Estimated by a model fitted to DFT

We ran estimated r2SCAN+rVV10 on Fm3̄m K₂PdCl₆ (111) with a R3̄m Sb₂Te₃ (0001) overlayer and found that its work of separation per unit area is 0.23 J/m².

When Pm3̄m SrHg (111) with an I4/mcm Fe₂B (211) overlayer is calculated with estimated r2SCAN+rVV10, the work of separation per unit area is 1.88 J/m².

We ran estimated r2SCAN+rVV10 on P6₃mc AlN (101̄0) with a Fm3̄m Au (100) overlayer (remark: this method failed a lab check: work of separation) and found that its work of separation per unit area is 1.86 J/m².

When Im3̄m Ir₃Ge₇ (110) with a Pm3̄m HoRh (100) overlayer is calculated with estimated r2SCAN+rVV10, the work of separation per unit area is 3.65 J/m².

When the Ba (110)/HfO₂ (111) (baddeleyite type) interface is calculated with estimated r2SCAN+rVV10 (remark: this method failed a lab check: a work of adhesion's change between two substrates), the interface separation energy is 0.89 J/m².

When Fm-3m TaC(100) on I4/mmm CaO2(001) is calculated with estimated r2SCAN+rVV10 (remark: this method failed a lab check: work of separation), the work of separation per unit area is 4.49 J/m².

When Cmcm HfGe2(010) on P6/mmm ZrB2(0001) is calculated with estimated r2SCAN+rVV10, the work of separation per unit area is 4.67 J/m².

We ran estimated r2SCAN+rVV10 on Pnma BaCu2S2(001) on R-3m RbNdS2(10-14) and found that its work of separation per unit area is 1.23 J/m².

When Fd3̄m C (111) with an I4/mmm In (110) overlayer is calculated with estimated r2SCAN+rVV10 (remark: this method failed a lab check: work of separation), the work of separation per unit area is 2.97 J/m².

When Pm3̄m LaPb₃ (111) with a Cmcm CaTi₂O₄ (010) overlayer is calculated with estimated r2SCAN+rVV10, the work of separation per unit area is 1.44 J/m².

We ran estimated r2SCAN+rVV10 on Fddd RuAl₂ (101) with an Ibam Ti₆Ge₅ (010) overlayer (remark: this method failed a lab check: work of separation) and found that its work of separation per unit area is 3.14 J/m².

We ran estimated r2SCAN+rVV10 on F4̄3m ZnTe (110) with a R3̄m Y₂C (0001) overlayer (remark: this method failed a lab check: work of separation) and found that its work of separation per unit area is 1.67 J/m².

When P4/mmm Sr₂Nb₅O₉ (001) with a P6/mmm VB₂ (101̄2) overlayer is calculated with estimated r2SCAN+rVV10, the work of separation per unit area is 2.88 J/m².

When P6₃/mmc La (0001) with a P3̄m1 PdTe₂ (0001) overlayer is calculated with estimated r2SCAN+rVV10, the work of separation per unit area is 2.39 J/m².

When Fm3̄m PbS (110) with a P6̄m2 WC (101̄0) overlayer is calculated with estimated r2SCAN+rVV10 (remark: this method failed a lab check: work of separation), the work of separation per unit area is 1.07 J/m².

We ran estimated r2SCAN+rVV10 on P63/mmc Ru(10-11) on R-3m Ge4As2Te7(0001) (remark: this method failed a lab check: work of separation) and found that its work of separation per unit area is 2.09 J/m².

When P4₂/mnm V₈N (100) with a C2/m TiO (201̄) overlayer is calculated with estimated r2SCAN+rVV10, the work of separation per unit area is 3.62 J/m².

We ran estimated r2SCAN+rVV10 on Fm-3m ThP(100) on P63/mmc AuSn(10-11) and found that its work of separation per unit area is 1.62 J/m².

When P4̄3m Cu₃TaS₄ (110) with a P4̄3m Cu₃VS₄ (110) overlayer is calculated with estimated r2SCAN+rVV10, the work of separation per unit area is 1.46 J/m².

We ran estimated r2SCAN+rVV10 on I4/mcm Pt₃Ge (112) with an Im3̄m W (110) overlayer and found that its work of separation per unit area is 4.92 J/m².

We ran estimated r2SCAN+rVV10 on R3̄m KLaS₂ (101̄4) with a P6/mmm VB₂ (101̄2) overlayer (remark: this method failed a lab check: work of separation) and found that its work of separation per unit area is 1.52 J/m².

We ran estimated r2SCAN+rVV10 on the TiN (001)/Ta-ended TaN (101̄1) (tungsten carbide type) interface (remark: this method has passed no lab check, and failed one on pairs that react) and found that its interface separation energy is 2.73 J/m².

When P2₁2₁2₁ GeF₂ (101) with a P6/mmm FeSn (101̄0) overlayer is calculated with estimated r2SCAN+rVV10 (remark: this method failed a lab check: work of separation), the work of separation per unit area is 0.71 J/m².

We ran estimated r2SCAN+rVV10 on the Pd (111)/FeB-type TiSi (110) interface (remark: this method has passed no lab check, and failed one on pairs that react) and found that its interface separation energy is 3.94 J/m².

We ran estimated r2SCAN+rVV10 on P6/mmm CoSn(0001) on Im-3m W(100) and found that its work of separation per unit area is 5.21 J/m².

When Pnma Pd₃B (001) with a Pnma Ir₂Si (001) overlayer is calculated with estimated r2SCAN+rVV10, the work of separation per unit area is 3.94 J/m².

When P2₁/c Pd₇Se₂ (001) with a P6₃/mmc Pr (0001) overlayer is calculated with estimated r2SCAN+rVV10, the work of separation per unit area is 3.41 J/m².

When F4̄3m BeS (110) with a Pcca BiGaO₃ (100) overlayer is calculated with estimated r2SCAN+rVV10, the work of separation per unit area is 1.13 J/m².

When Fm3̄m SrTe (100) with a R3̄ BaSnF₆ (011̄2) overlayer is calculated with estimated r2SCAN+rVV10, the work of separation per unit area is 0.6 J/m².

We ran estimated r2SCAN+rVV10 on C2/c Cu₆Sn₅ (001) with a R3̄m PdCoO₂ (011̄5) overlayer and found that its work of separation per unit area is 2.44 J/m².

We ran estimated r2SCAN+rVV10 on I4/mcm Ta₂Ni (101) with an Im3̄m Nb (100) overlayer and found that its work of separation per unit area is 4.48 J/m².

We ran estimated r2SCAN+rVV10 on I4/mcm CuAl₂ (110) with a P4/mmm PdHg (110) overlayer and found that its work of separation per unit area is 2.52 J/m².